- NbW (Cmmm), (100) face: an ML model of the study of adsorption in HSE06+D4 (starting from r2SCAN's structures) adsorption energy of CO by HSE06+D4 -3.00 eV
- a-SiO2/a-HfO2 interface with SrO_x interlayer: ML-r2SCAN (remark: a learned potential made the glass; this method failed a lab check; the HfO2 is largely crystalline) threshold shift -1.148 V
- Sc3Mn2CoGe3 (Amm2): ML-r2SCAN bulk modulus 100 GPa
- Ta4Te3AsSe3 (C2/m): ML-vdW-DF3-opt2 predicted band gap 0.00 eV
- CaYAgTeS2 (R3m), (01-15) face: ML-r2SCAN surface energy 0.46 J/m²
- Ac3La6PuRe2O24 (C2221): ML-r2SCAN static permittivity 22.1
- Cmcm InBr(010) on P63/m LaBr3(10-11): ML-r2SCAN+rVV10 with HSE06 band edges valence offset (film less substrate) 2.85 eV
- amorphous Sb23Ge5S51Te21: ML-r2SCAN+rVV10 (remark: a learned potential made the glass) Young's modulus 19.5 GPa